Estimated by a model fitted to DFT

Formula  Functional  W$_{sep}$ [J/m²]
P4$_2$/nmc HfO$_2$ (101) on P$\bar{6}$2m CaAgAs (0001)  ML-predicted r²SCAN+rVV10  1